Estimates for ideal, clean interfaces

P42/mnm TaO2(100) on P213 PdGa(100) by ML-r2SCAN+rVV10 → work of separation 1.08 J/m²
hexagonal Tc(10-11) on a cubic TmTl(110) substrate by ML-r2SCAN+rVV10 → work of separation 3.34 J/m²
rutile-structured SiO2(110)/Al(111) interface by ML-r2SCAN+rVV10 (remark: this method failed a lab check: a work of adhesion's change between two substrates) → work of separation 0.82 J/m²
P4/mmm NbRu(111) on R-3m NaInSe2(10-14) by ML-r2SCAN+rVV10 (remark: this method failed a lab check: work of separation) → work of separation 2.14 J/m²
orthorhombic CsS(010) on a cubic KCl(100) substrate by ML-r2SCAN+rVV10 → work of separation 0.16 J/m²
Fm-3m HfO2(110) on P-43m Cu3TaTe4(110) by ML-r2SCAN+rVV10 → work of separation 0.79 J/m²
trigonal Ni2In3(0001) on an orthorhombic Bi2O2S(110) substrate by ML-r2SCAN+rVV10 (remark: this method failed a lab check: work of separation) → work of separation 0.65 J/m²
tetragonal ZrS(001) on an orthorhombic CrB4(100) substrate by ML-r2SCAN+rVV10 → work of separation 2.78 J/m²
P42/mnm RuO2(101) on I4/mmm In(101) by ML-r2SCAN+rVV10 → work of separation 1.48 J/m²
cubic Nb3Pt(100) on a monoclinic TaON(100) substrate by ML-r2SCAN+rVV10 (remark: this method failed a lab check: work of separation) → work of separation 3.26 J/m²
Fm-3m Li3Sb(111) on Pnma Sr2Si(010) by ML-r2SCAN+rVV10 → work of separation 0.91 J/m²
cubic Cr(100) on a monoclinic TiO(20-1) substrate by ML-r2SCAN+rVV10 → work of separation 3.5 J/m²